Machine-learning estimates, not calculations

Crystal  Symmetry  Case  Functional  Remark  Result
sapphire (Al2O3)  -  complex of substitutional Cl on the O sublattice and a W atom occupying an Al site  ML-estimated HSE06  -  neutral-state association energy 2.72 eV
LiTaO3  R3c  0 state of the Co interstitial, rhombohedral  estimated HSE06  -  energy barrier for diffusion (excluding formation) 0.78 eV
rock-salt MgO  -  complex of Cd substituting for Mg and a N_i interstitial  ML-predicted HSE06  -  binding energy (positive if they attract) (between neutral defects) 0.17 eV
monoclinic Ga2O3  -  single F interstitial as a nearest neighbour of the F_i defect  ML-HSE06  shallow levels aren't counted  transition level above valence band (+1/0) 0.57 eV
bixbyite In2O3  Ia-3  La_In substitutional defect with the Hf-on-In substitution as its nearest neighbour  surrogate HSE06  shallow levels aren't counted  +2/+1 transition level relative to the CBM (downward) 2.48 eV
β-Si3N4  -  Zr substituting for Si next to an interstitial H atom  ML-predicted HSE06  -  binding energy (positive if they attract) (Fermi level at the valence band's top) 0.31 eV
monoclinic HfO2  -  Be on Hf's site next to N on O's site  ML-predicted HSE06  -  complex binding energy for total charge +3 4.65 eV
bixbyite Y2O3  -  nitrogen at an oxygen site paired with an extra, interstitial lithium atom  estimated HSE06  shallow levels aren't counted  +3/+1 thermodynamic level below the CBM 4.19 eV